| formula | space group | case | method | remark | result |
|---|---|---|---|---|---|
| HfNiAg | P2/m | - | ML-r²SCAN | - | interband ε_2 averaged over 800–2500 nm 21.0 |
| Ca8Zn2Au | Cmmm | - | ML-r²SCAN | - | plasma frequency along the direction where it is lowest 2.46 eV |
| Cs4KLiAl2F12 | R-3m | - | ML-r²SCAN | - | polaronic binding energy of a conduction electron 170 meV |
| Nb3As(PO4)6 | C2221, #20 | - | ML-r²SCAN | - | strongest IR peak position 955 cm^-1 |
| Cu3Ga | Pmmm | - | ML-r²SCAN | - | LSPR quality factor −ε′/ε″ (λ = 633 nm) 1.90 |
| AlGeAsO6 | P42nm | at 300 K | ML-r²SCAN | - | frequency ω at which the normalized cumulative κ_L reaches 50% 118 cm^-1 |
| Cu2SnTe3(010) (Imm2)/MgTa2O6(100) (P42/mnm) interface | - | - | ML-r2SCAN+rVV10 with HSE06 band edges | this method failed a lab check | Φ_Bp 3.89 eV |
| InFe3CoSeO10 | Fdd2, #43 | - | ML-r2SCAN+U shifted to the HSE06 gap | - | static electronic birefringence 0.058 |